Estimated by a model fitted to DFT

{"compound": "HfO2", "space_group": "Pca21", "system": "first-neighbour pair formed by one W atom in place of a host Hf atom and one W atom in place of a host Hf atom", "method": "ML-predicted HSE06", "binding energy (positive if they attract) (W_Hf(+1) + W_Hf(+2) → W_Hf–W_Hf(+3)) [eV]": 0.07}
{"compound": "bixbyite In2O3", "space_group": "Ia-3", "system": "single F atom replacing O immediately neighbouring one C atom in an interstitial position", "method": "estimated HSE06", "E_B (neutral) [eV]": 0.38}
{"compound": "zinc-blende GaSb", "system": "C_Sb-F_Sb pair", "method": "ML-HSE06", "stabilization energy of the pair in C_Sb(-1) + F_Sb(+2) → C_Sb–F_Sb(+1) [eV]": 0.45}
{"compound": "ZrSiO4", "space_group": "I41/amd", "system": "substitutional S on the O sublattice paired with interstitial F", "method": "ML-predicted HSE06", "complex binding energy, S_O(+2) + F_i(+1) → S_O–F_i(+3) [eV]": 3.24}
{"compound": "2H-WSe2", "space_group": "P63/mmc", "system": "K_W-Li_i complex", "method": "ML-HSE06", "charge-neutral pair binding energy [eV]": 1.82}
{"compound": "HfZrO4", "space_group": "Pc", "system": "nearest-neighbor pair of an extra, interstitial Hf atom and a Cu interstitial, an ordered alloy", "method": "ML-estimated HSE06", "energy gain upon Cu_i(+1) + Hf_i(+2) → Cu_i–Hf_i(+3) [eV]": 0.21}
{"compound": "hexagonal GaN", "system": "Ge_Ga-Zr_Ga complex", "method": "estimated HSE06", "pair binding energy for a Fermi level at mid-gap [eV]": -0.42}
{"compound": "θ-Al2O3", "system": "Cd_Al-Te_O complex", "method": "ML-HSE06", "binding energy of the complex formed via Cd_Al(-1) + Te_O(+2) → Cd_Al–Te_O(+1) [eV]": 1.82}